Estimated by a model fitted to DFT

Calculations on the fcc Al(111)/hexagonal HfB2(11-20) interface with ML-estimated r2SCAN+rVV10 yield an interfacial work of separation of 3.37 J m⁻².
With ML-estimated r2SCAN+rVV10, we obtain for the hexagonal Zn(0001)/orthorhombic SrCaGe(100) interface (remark: this method failed a lab check: work of separation) an interfacial work of separation of 1.13 J m⁻².